At the ML-r2SCAN meta-GGA level, YZr4Ga8 (I4/mmm) shows a bulk over shear modulus of 1.67.
According to ML-r2SCAN meta-GGA, Sr2CaWO6 (Cm) has a bulk over shear modulus of 2.19.
At the ML-r2SCAN meta-GGA level, Tl4Co9H4Pd3 (P63/m) shows a bulk over shear modulus of 3.09.
According to ML-r2SCAN meta-GGA, Ni4TiS4 (I-42m) has a bulk over shear modulus of 2.43.
According to ML-r2SCAN meta-GGA, PrY2O4Cl (P63/mmc) has a bulk over shear modulus of 2.60.
At the ML-r2SCAN meta-GGA level, AgRhO3 (Pmma) shows a bulk over shear modulus of 3.52.
According to ML-r2SCAN meta-GGA, Hf3Sn4Si4 (Immm) has a bulk over shear modulus of 2.33.
At the ML-r2SCAN meta-GGA level, V6CoPt (Pm-3) shows a bulk over shear modulus of 1.94.
According to ML-r2SCAN meta-GGA, Zr2Rh6Sb (C2/m) has a bulk over shear modulus of 2.62.
According to ML-r2SCAN meta-GGA, MgZn2S3 (Fdd2) has a bulk over shear modulus of 2.48.
According to ML-r2SCAN+rVV10, K2PbO2 (P-1) has a bulk over shear modulus of 1.79.
According to ML-r2SCAN meta-GGA, Ca2Pd3As (R-3m) has a bulk over shear modulus of 2.89.
At the ML-r2SCAN meta-GGA level, Ga12Zn6In (Im-3) shows a bulk over shear modulus of 4.47.
At the ML-r2SCAN meta-GGA level, GeMoO4 (I41md) shows a bulk over shear modulus of 2.20.
At the ML-r2SCAN meta-GGA level, NiPdGaAl (P4mm) shows a bulk over shear modulus of 3.15.
According to ML-r2SCAN meta-GGA, Nb2NiIn (Pmm2) has a bulk over shear modulus of 3.10.
At the ML-r2SCAN+U level, Na5Fe6O12 (P-1) shows a bulk over shear modulus of 1.89.
According to ML-r2SCAN meta-GGA, Mg4In5 (I4/mmm) has a bulk over shear modulus of 3.90.
At the ML-r2SCAN meta-GGA level, La7Ir17P12 (C2/m) shows a bulk over shear modulus of 2.35.
At the ML-r2SCAN meta-GGA level, FeCo5Ni4Ir2Rh (P-3m1) shows a bulk over shear modulus of 2.15.
According to ML-r2SCAN meta-GGA, LuCoB (P42/mmc) has a bulk over shear modulus of 1.83.
At the ML-r2SCAN meta-GGA level, Ti7Al2B8Mo3 (P6mm) shows a bulk over shear modulus of 1.26.
At the ML-r2SCAN meta-GGA level, Y2Ga3Sn3 (Pmmm) shows a bulk over shear modulus of 2.63.
At the ML-r2SCAN+rVV10 level, BaMgBiSb (Cmcm) shows a bulk over shear modulus of 1.63.